# Properties predicted by machine learning (not simulated directly)

Crystal  Symmetry  Case  Theory  Result
CdCr2Se4  Fd-3m  at 300 K  ML-r2SCAN  lattice contribution to thermal conductivity in the isotopically pure limit 9 W m-1 K-1
SrHfSi2O7  C2, no. 5  T/K = 300  ML-r2SCAN  lattice contribution to thermal conductivity in the isotopically pure limit 4 W m-1 K-1
MgAl2SiN4  I-42m  -  ML-r2SCAN  isotopically pure average lattice thermal conductivity at 300 K (r2SCAN, BTE) 121 W m-1 K-1
BaS2  Pa-3, no. 205  T/K = 300  ML-r2SCAN  lattice contribution to thermal conductivity in the isotopically pure limit 1.9 W m-1 K-1
Ra6TmAl(BO3)6  P2_1/c, no. 14  temperature: 300  ML-r2SCAN  isotopically pure average lattice thermal conductivity at 300 K (r2SCAN, BTE) 1.2 W m-1 K-1
Al2TeS2  I4_1md, no. 109  T/K = 300  ML-r²SCAN+rVV10  lattice contribution to thermal conductivity in the isotopically pure limit 6 W m-1 K-1
Rb4Ta3Ga2O15  Pm, no. 6  T/K = 300  ML-r2SCAN  lattice contribution to thermal conductivity in the isotopically pure limit 1.3 W m-1 K-1
TmScCdCl4O2  Cmc21  at 300 K  ML-r²SCAN+rVV10  lattice contribution to thermal conductivity in the isotopically pure limit 2.0 W m-1 K-1
Ba2CeAgPtO6  P-3m1, no. 164  temperature: 300  ML-r2SCAN  isotopically pure average lattice thermal conductivity at 300 K (r2SCAN, BTE) 1.9 W m-1 K-1
YZr2Co2NiSb3  P3m1, no. 156  T/K = 300  ML-r2SCAN  lattice contribution to thermal conductivity in the isotopically pure limit 11 W m-1 K-1
AcTiTaO6  P312, no. 149  T/K = 300  ML-r2SCAN  lattice contribution to thermal conductivity in the isotopically pure limit 3.2 W m-1 K-1
Ba3SbP  P6_3/mmc, no. 194  -  ML-r²SCAN+rVV10  isotopically pure average lattice thermal conductivity at 300 K (r2SCAN, BTE) 1.0 W m-1 K-1